ML estimates for materials that may not exist (not first-principles results)

ML-DFT-HSE06 run on Ag2 Ba2 Ni1 O2 S2 (No. 139), (213) surface plane, from the bulk band edges finished: IP = 4.7 eV